Estimated by a model fitted to DFT

With estimated HSE06, we obtain for the nearest-neighbour configuration of one P atom in place of a host Si atom and one Fe atom in an interstitial position in zircon (ZrSiO4) a binding energy (positive if they attract) (P_Si(+1) + Fe_i(+1) → P_Si–Fe_i(+2)) of -0.29 eV.

With ML-estimated HSE06, we obtain for the P_Zn-W_In pair in InGaZnO4 (space group P2/m) (an ordered alloy) a binding energy (positive if they attract) (between neutral defects) of -0.18 eV.